Machine-learning estimates, not calculations

According to ML-predicted r²SCAN+rVV10, P63mc InN(10-10) on Pnma SrCO3(001) has a work of separation of 0.98 J/m².

At the ML-predicted r²SCAN+rVV10 level, P-31c Ti6O(0001) on Fd-3m TiW(111) [bcc (111)] shows a work of separation of 4.69 J/m².

At the ML-predicted r²SCAN+rVV10 level, hexagonal Ti3Se4 (10-10) on cubic Ca (111) shows a work of separation of 1.54 J/m².

According to ML-predicted r²SCAN+rVV10, face-centered cubic Pd (100) on monoclinic MoO2 (010) has a work of separation of 1.64 J/m².

According to ML-predicted r²SCAN+rVV10, Fm-3m LaTe(100) on Pnma Pt3Ge2(100) has a work of separation of 2.25 J/m².

According to ML-predicted r²SCAN+rVV10, tetragonal BaSe3 (100) on rhombohedral Ca2PI (0001) has a work of separation of 0.7 J/m².

At the ML-predicted r²SCAN+rVV10 level, R-3m LaSb5O12(10-14) on R-3c GaF3(01-12) shows a work of separation of 0.71 J/m².

At the ML-predicted r²SCAN+rVV10 level, trigonal IrGe4 (0001) on cubic Ge (111) (remark: this method failed a lab check: work of separation) shows a work of separation of 1.91 J/m².

According to ML-predicted r²SCAN+rVV10, 3C-Ag (100) on tetragonal MnF2 (101) (remark: this method failed a lab check: work of separation) has a work of separation of 0.64 J/m².

At the ML-predicted r²SCAN+rVV10 level, cubic Mo3Ge (100) on NaCl-type NaI (110) (remark: this method failed a lab check: work of separation) shows a work of separation of 0.73 J/m².

According to ML-predicted r²SCAN+rVV10, hexagonal LaGa2 (0001) on hcp Er (0001) has a work of separation of 3.08 J/m².

According to ML-predicted r²SCAN+rVV10, P6/mmm YGa2(10-11) on Pnma ScAlO3(100) (remark: this method failed a lab check: work of separation) has a work of separation of 1.35 J/m².

According to ML-predicted r²SCAN+rVV10, tetragonal TiAl (110) on face-centered cubic Pb (111) has a work of separation of 1.73 J/m².

At the ML-predicted r²SCAN+rVV10 level, pyrochlore Bi2Ru2O7 (111) on rhombohedral PdCoO2 (0001) shows a work of separation of 3.06 J/m².

At the ML-predicted r²SCAN+rVV10 level, Zn (0001)/N-terminated Ta2N (11−21) (remark: this method has passed no lab check, and failed one on pairs that react) shows a work of separation of 1.36 J/m².

At the ML-predicted r²SCAN+rVV10 level, cubic BaF2 (110) on rhombohedral NdAlO3 (10-14) shows a work of separation of 0.92 J/m².

According to ML-predicted r²SCAN+rVV10, pyrochlore Bi2Ir2O7 (111) on trigonal TiSe2 (0001) has a work of separation of 1.03 J/m².

According to ML-predicted r²SCAN+rVV10, Au(001) on GaN(11−20) (wurtzite structure) (remark: this method failed its lab check) has a work of separation of 1.46 J/m².

At the ML-predicted r²SCAN+rVV10 level, tetragonal Tb2O2Te (101) on rhombohedral Bi2Te3 (0001) shows a work of separation of 0.41 J/m².

At the ML-predicted r²SCAN+rVV10 level, hexagonal NbSi2 (0001) on cubic RbH (110) (remark: this method failed a lab check: work of separation) shows a work of separation of 1.06 J/m².

At the ML-predicted r²SCAN+rVV10 level, B1 KF (100) on tetragonal AlInAs2 (001) [zincblende (100)] shows a work of separation of 0.41 J/m².

At the ML-predicted r²SCAN+rVV10 level, pyrochlore Bi2Ru2O7 (100) on orthorhombic BaPd (010) shows a work of separation of 2.25 J/m².

According to ML-predicted r²SCAN+rVV10, R32 Ni3S2(10-11) on F-43m AlAs(100) (remark: this method failed a lab check: work of separation) has a work of separation of 1.52 J/m².

According to ML-predicted r²SCAN+rVV10, Fd-3m Bi2Ru2O7(110) on P42/nmc HfO2(100) (remark: this method failed a lab check: work of separation) has a work of separation of 2.85 J/m².